Properties predicted by machine learning

P4/nmm TmOI(001) on Pnma GeSe(001) by ML-r2SCAN+rVV10 with HSE06 band edges (remark: 4f levels left out) -> valence band step from GeSe to TmOI -1.82 eV
Ag2 Ge1 Mg1 Se3 Te1 (Cm) by ML-r2SCAN+rVV10 -> modulus of elasticity in shear 13.4 GPa
InGa7O12 (P-1), F on O's site by ML-r2SCAN with HSE06 band edges (remark: further charges may be stable) -> E(+/0) - E_VBM 3.91 eV
ordered Cd0.875Zn0.125Te (F-43m), H(i) defect by an ML model of the study of a defect (r2SCAN+rVV10, against HSE06's band edges) (remark: further charges may be stable) -> defect formation energy for a midgap Fermi level, minimized over the allowed atomic chemical potentials 1.92 eV
Cd2 O6 Rh1 V1 (P21/m), temp. 300 K by ML-r2SCAN+U -> κ_lat without phonon-isotope scattering 3.5 W/m·K
interface of KTaxNb1−xO3 (x = 0.5) with PbHfO3 on KTa0.5Nb0.5O3(001) by an ML model of a dielectric-dependent hybrid with spin–orbit coupling (remark: this method failed a lab check) -> valence band step from PbHfO3 to KTa0.5Nb0.5O3 -0.78 eV
Co1 Cr1 Cu1 F6 (P-31c) by ML-r2SCAN+U -> electron effective mass m* 6.8 mₑ
ScPd3 on In2AsP(110) by ML-DFT (r2SCAN) -> γ_int 0.33 J m⁻²